Estimated by a model fitted to DFT

We ran estimated r2SCAN+rVV10 on CoAl(110) [Pm-3m] with a CrB(010) [Cmcm] overlayer and found that its separation work is 4.64 J/m². When BaSrTi2O6(100) [I4mm] [perovskite (110)] with a TmNiSb(110) [F-43m] overlayer is calculated with estimated r2SCAN+rVV10, the separation work is 1.67 J/m². When Im-3m Li(110) on Pm-3m TiTc(111) is calculated with estimated r2SCAN+rVV10, the separation work is 2.22 J/m². When CuGaSe2(103) [I-42d] with a CuAu3(110) [Pm-3m] overlayer is calculated with estimated r2SCAN+rVV10 (remark: this method failed a lab check: work of separation), the separation work is 1.3 J/m². We ran estimated r2SCAN+rVV10 on the interface between Co(0001) and aluminium diboride-structured YB2(10−11) (remark: this method has passed no lab check, and failed one on pairs that react) and found that its ideal work of separation (W_sep) is 3.29 J/m². When Fm-3m Ag(111) on P-3m1 ZrS2(0001) is calculated with estimated r2SCAN+rVV10 (remark: this method failed a lab check: work of separation), the separation work is 0.76 J/m². We ran estimated r2SCAN+rVV10 on Pnma SrCaSi(001) on Pnma BaCl2(001) and found that its separation work is 1.05 J/m². When PrMg(110) [Pm-3m] with a Ta2AlC(0001) [P6_3/mmc] overlayer is calculated with estimated r2SCAN+rVV10, the separation work is 2.98 J/m². We ran estimated r2SCAN+rVV10 on YSb(100) [Fm-3m] with an YNi2(111) [Fd-3m] overlayer and found that its separation work is 1.93 J/m². We ran estimated r2SCAN+rVV10 on PdTe(0001) [P6_3/mmc] with an YZn(110) [Pm-3m] overlayer and found that its separation work is 2.87 J/m². We ran estimated r2SCAN+rVV10 on AlN(11-20) [P6_3mc] with a Ca(110) [Fm-3m] overlayer (remark: this method failed a lab check: work of separation) and found that its separation work is 1.5 J/m². We ran estimated r2SCAN+rVV10 on Cr3C2(001) [Pnma] with a CrB4(001) [Pnnm] overlayer and found that its separation work is 4.92 J/m². When ZnS(111)A [F-43m] with a GaP(111)B [F-43m] overlayer is calculated with estimated r2SCAN+rVV10, the separation work is 2.26 J/m². We ran estimated r2SCAN+rVV10 on GdSb(100) [Fm-3m] with a Ni3Sn4(001) [C2/m] overlayer and found that its separation work is 1.49 J/m². We ran estimated r2SCAN+rVV10 on Fm-3m Ni(110) on I-42d SiO2(110) (remark: this method failed a lab check: work of separation) and found that its separation work is 2.01 J/m². When YNiBi(110) [F-43m] with a MgAl2Se4(0001) [R-3m] overlayer is calculated with estimated r2SCAN+rVV10, the separation work is 0.37 J/m².